Machine-learning estimates, not calculations

ML-estimated r2SCAN+rVV10 predicts that C2/m Ni3Sn4(20-1) on P6/mmm ZrB2(10-11) has a work of interfacial separation of 2.75 J/m².

ML-estimated r2SCAN+rVV10 gives orthorhombic Ag$_{3}$Sn (001) on cubic YPo (100) a work of interfacial separation of 1.16 J/m².

ML-estimated r2SCAN+rVV10 predicts that tetragonal FePt (001) on rhombohedral RbSmO$_{2}$ (10$\bar{1}$1) (remark: this method failed a lab check: work of separation) has a work of interfacial separation of 0.75 J/m².

ML-estimated r2SCAN+rVV10 gives monoclinic MoO$_{2}$ (010) on SiO$_{2}$ (101) [P4$_{1}$2$_{1}$2] (remark: this method failed a lab check: work of separation) a work of interfacial separation of 2.42 J/m².

ML-estimated r2SCAN+rVV10 predicts that α-Pt$_{2}$Si (101) on zircon-type CaCrO$_{4}$ (101) (remark: this method failed a lab check: work of separation) has a work of interfacial separation of 0.64 J/m².

ML-estimated r2SCAN+rVV10 gives bcc W (100) on monoclinic Ni$_{3}$Sn$_{4}$ (20$\bar{1}$) a work of interfacial separation of 3.91 J/m².

ML-estimated r2SCAN+rVV10 predicts that trigonal Cs$_{2}$PtC$_{2}$ (10$\bar{1}$0) on SiO$_{2}$ (101) [P4$_{1}$2$_{1}$2] has a work of interfacial separation of 0.98 J/m².

ML-estimated r2SCAN+rVV10 predicts that I4/mcm Nb5Si3(101) on Pnnm CuSe2(010) has a work of interfacial separation of 3.42 J/m².